Estimated by a model fitted to DFT

When Zn_i migration in monoclinic zirconia (P21/c) (2+ charge state) is calculated with ML-estimated r²SCAN, the migration barrier is 2.26 eV.
When a defect pair of Mn substituting for Ge and a Cu interstitial (Mn_Ge–Cu_i) in α-quartz germanium dioxide is calculated with surrogate HSE06, the pairing energy for (Mn_Ge-Cu_i)^{2-} formed from Mn_Ge^{-} + Cu_i^{-} (> 0 is attractive) is 0.13 eV.
We ran ML-HSE06 on a defect pair of Ba substituting for Sc and Li substituting for Sc (Ba_Sc–Li_Sc) in bixbyite scandium oxide and found that its pairing energy for (Ba_Sc-Li_Sc)^{3-} formed from Ba_Sc^{-} + Li_Sc^{2-} (> 0 is attractive) is -0.03 eV.
We ran ML-predicted HSE06 on a defect pair of C substituting for La and a Cl interstitial (C_La–Cl_i) in A-type lanthanum oxide (remark: shallow levels aren't counted) and found that its (3+/2+) level's depth below the conduction band minimum is 4.77 eV.
We ran ML-predicted HSE06 on Lu on Hf's site next to Mg on Hf's site in HfO2 (Pca21) and found that its pairing energy for (Lu_Hf-Mg_Hf)^{-} formed from Lu_Hf^{-} + Mg_Hf^{0} (> 0 is attractive) is 0.6 eV.
When In on Si's site next to interstitial N in diamond cubic Si (Fd-3m) is calculated with ML-estimated HSE06, the pairing energy for neutral pair from neutral constituents (> 0 is attractive) is 1.45 eV.
When Cd on Sn's site next to interstitial Cu in rutile SnO2 (P42/mnm) is calculated with estimated HSE06, the pairing energy for (Cd_Sn-Cu_i)^{0} formed from Cd_Sn^{2-} + Cu_i^{2+} (> 0 is attractive) is 2.43 eV.
When a defect pair of S substituting for O and a Cu interstitial (S_O–Cu_i) in sapphire (alumina) is calculated with surrogate HSE06, the pairing energy for neutral pair from neutral constituents (> 0 is attractive) is 0.75 eV.
When a defect pair of In substituting for Si and an O interstitial (In_Si–O_i) in 3C-silicon carbide (F-43m) is calculated with ML-predicted HSE06 (remark: shallow levels aren't counted), the (+/0) level relative to the valence band maximum is 0.28 eV.
We ran ML-predicted HSE06 on Ga on Se's site next to Ta on Zn's site in zinc-blende ZnSe (F-43m) and found that its pairing energy for (Ga_Se-Ta_Zn)^{2+} formed from Ga_Se^{+} + Ta_Zn^{+} (> 0 is attractive) is 0.08 eV.
We ran ML-HSE06 on a defect pair of K substituting for B and a K interstitial (K_B–K_i) in zinc-blende boron nitride and found that its pairing energy for neutral pair from neutral constituents (> 0 is attractive) is 5.55 eV.
We ran estimated HSE06 on a defect pair of a Na interstitial and a Na interstitial (Na_i–Na_i) in α-quartz silica and found that its pairing energy for (Na_i-Na_i)^{2+} formed from Na_i^{+} + Na_i^{+} (> 0 is attractive) is -1.08 eV.